compound & space group & case & method & result \\
\hline
P2 S6 Tl2 & Immm, #71 & (011) facet & an ML model of the study of adsorption in HSE06+D4 (starting from r2SCAN+rVV10's structures) & E_ads(H) from HSE06+D4 1.07 eV \\
B1 P1 & F-43m, #216 & (110) facet & an ML model of the study of adsorption in HSE06 (starting from r2SCAN's structures) & S adsorption energy (HSE06) -0.70 eV \\